| formula | symmetry | method | result |
|---|---|---|---|
| Sr4PdAg3 | #25 | ML-DFT-r2SCAN | Debye velocity 1.95 km s⁻¹ |
| Al5AgTe12S2 | #111 | ML-DFT-HSE06 | RI 2.89 |